Estimates, from a fitted model

Columns: ML-estimated Debye temperature Θ_D [K]; ML-estimated formation enthalpy [eV/atom]
LaSe0.8S0.2 is 240, -2.3
Ru4CeSi4 is 410, -0.76
Ag3Hf5 is 250, -0.10
Cr2MnGe is 480, -0.17
DySi8Mo4 is 600, -0.49
Sn6.2Ni4Sb5.8 is 260, -0.23
LiInSi is 390, -0.21
Ba2GeSe1.8Te2.2 is 160, -1.4
La2V2W is 180, 0.09
OAu is 180, -0.02
CrV is 460, -0.06
hexagonal PtCdGd (P-62m, No. 189) is 190, -0.9
Fe2Yb is 270, -0.09
MnAsS3 is 250, -0.53